# Output of a DFT surrogate for real and hypothetical materials

Formula, Symmetry, System, Method, Remark, Result
crystalline V3MoC4/Al2O3 gate stack, -, -, ML-r²SCAN, a learned potential made the glass; this method failed a lab check, metal gate effective work function 4.33 eV
Ba3As14(011) deposited on CuGaTe2(110), -, -, ML-r2SCAN+rVV10, this method failed a lab check, work of interfacial separation 0.36 J m⁻²
orthorhombic CsAgBr2 (010) surface, Cmcm, -, ML-r²SCAN, -, surface energy γ 0.14 J m⁻²
gold containing dissolved yttrium at 500 kelvin, -, -, ML-r²SCAN, -, free energy change per solute atom on segregation from the bulk to grain boundaries -0.46 eV
cubic Cu2O, Pn-3m, N-on-O substitution, ML-r2SCAN with HSE06 band edges, further charges may be stable, (-/0) defect level above the top of the valence band 0.60 eV
trigonal Mg2Rh3Te, P-3m1, -, ML-r²SCAN, -, bare plasma frequency ωpl 3.63 eV
YTaO4(010) (M′-fergusonite structure)/Ta(110) interface, -, -, ML-r2SCAN+rVV10 with HSE06 band edges, -, n-type barrier height 1.20 eV
trigonal Cu6Sn3Pd3Se4O8, P-3c1, -, ML-HSE, -, predicted band gap 0.00 eV
monoclinic Dy6Lu3Be2Zn4Ir9, P21/c, -, ML-GGA-PBEsol, -, modulus of rigidity (G) 48.4 GPa
interface of In0.125Al0.4375Ga0.4375Sb with In0.375Ga0.625As0.4375Sb0.5625 (substrate: InAs(001)), -, -, ML-HSE06 + spin-orbit coupling, this method failed a lab check, CBO (In0.375Ga0.625As0.4375Sb0.5625 relative to In0.125Al0.4375Ga0.4375Sb) -0.85 eV
monoclinic Ca2Y3Sc3SnTe3O10, P21/m, -, ML-HSE, -, ε_inf 5.39
monoclinic Al2Ge2O7, C2/c, Sb-on-Ge substitution, ML-r2SCAN with HSE06 band edges, further charges may be stable, (0/+) defect level above the top of the valence band 3.67 eV